# Output of a DFT surrogate for possibly hypothetical materials (not simulated directly)

Task: estimate the ML-HSE06 result for Al$_{0.36}$Mg$_{0.26}$Ta$_{0.21}$Si$_{0.17}$O$_{1.66}$ glass (remark: a learned potential made the glass).
Answer: estimated gap with tail states 5.18 eV

Q: What does ML-r2SCAN give for a (1 3 0)-oriented surface of TaWBC (space group #63)?
A: The surface energy is 2.31 J/m².

Task: estimate the ML-r2SCAN result for ordered Cd$_{0.5}$Zn$_{0.5}$O (space group #166).
Answer: electron effective mass 0.180 electron masses

Q: What does ML-r2SCAN give for Ag$_2$OF (space group #10)?
A: The estimated band gap is 0.00 eV.

Q: What does ML-r2SCAN give for a neutral Lu vacancy in Lu3CuNi4Ag3Pt (space group Cmcm) (Lu-rich)?
A: The formation energy is 3.84 eV.

Task: estimate the ML-HSE06 result for FrHS$_2$O$_6$F$_2$ (space group #15).
Answer: electronic permittivity 2.13

Task: estimate the ML-r2SCAN result for CsAg(CO$_2$)$_2$ (space group #43).
Answer: estimated band gap 3.23 eV

Task: estimate the ML-r2SCAN result for a (0 3 1)-oriented surface of Co$_3$NiB$_2$ (space group #28).
Answer: work function 4.94 eV

Task: estimate the ML-r2SCAN+rVV10 result for the (10-10) surface of Zn4Sb2O9 (space group P-3c1).
Answer: ionization energy 6.62 eV

Task: estimate the ML-rev-vdW-DF2 result for Mn$_3$TeSe$_2$ (space group #146).
Answer: formation energy -0.27 eV per atom

Q: What does ML-HSE06 with spin–orbit coupling give for Si0.9375Sn0.0625/Si0.5Ge0.5 on GaSb(110) (remark: this method failed a lab check)?
A: The electron barrier from the first layer into the second is 0.07 eV.

Task: estimate the ML-r2SCAN with HSE06's shift result for Ti$_{0.51}$B$_{0.24}$Si$_{0.25}$O$_{1.88}$ glass (remark: a learned potential made the glass; this method failed a lab check).
Answer: estimated Tauc gap 4.38 eV

Task: estimate the ML-r2SCAN+rVV10 result for Ge$_{14}$H$_{16}$NiO$_2$P$_2$Se$_4$ (space group #2).
Answer: electron effective mass 1.80 electron masses

Task: estimate the ML-r2SCAN result for a (11$\bar{2}$0)-oriented surface of Ta$_2$TiCrNi$_2$ (space group #160).
Answer: work function 4.32 eV

Q: What does ML-r2SCAN give for a (1 0 0)-oriented surface of La$_2$IrCu (space group #11)?
A: The work function is 2.46 eV.

Task: estimate the ML-r2SCAN result for CsSn$_4$I$_4$Br$_5$ (space group #56).
Answer: electronic permittivity by r2SCAN 5.27

Q: What does ML-r2SCAN give for a (0 0 1)-oriented surface of Fe$_2$Ni$_6$Ir (space group #12)?
A: The work function is 4.64 eV.

Task: estimate the ML-r2SCAN and r2SCAN+rVV10 result for InGaSe3 (space group Cmc21).
Answer: static dielectric constant 12.1

Task: estimate the ML-r2SCAN+rVV10 with HSE06 band edges result for monolayer PbI2 on TaC(100) (remark: this method failed a lab check).
Answer: electron barrier -0.49 eV

Task: estimate the ML-r2SCAN with hybrid band edges result for a-Hf$_{0.9}$Zr$_{0.1}$O$_2$ on a 4H-SiC substrate (remark: a learned potential made the glass; this method failed a lab check).
Answer: electron barrier 0.82 eV

Task: estimate the ML-HSE06 with spin–orbit coupling result for the In$_{0.0625}$Al$_{0.9375}$As$_{0.5625}$P$_{0.4375}$/GaAs heterojunction on a (001) GaAs substrate (remark: this method failed a lab check).
Answer: hole barrier from the first layer into the second -0.70 eV

Task: estimate the ML-r2SCAN+rVV10 result for a stack of two Zr$_5$As$_2$Te$_4$ monolayers (remark: this method failed a lab check).
Answer: work of separation 0.382 J/m²

Task: estimate the ML-r2SCAN result for SrLi$_6$F$_8$ (space group #148) (remark: without LO-TO splitting).
Answer: highest zone-center phonon 579 cm⁻¹

Task: estimate the ML model of the study of a defect (r2SCAN, against HSE06's band edges, with one trapped carrier's self-interaction removed) result for Sc on Ce's site in CeThN2Te (space group I4mm) (remark: further charges may be stable).
Answer: defect's formation energy in mid-gap, under the growth that favours it 0.88 eV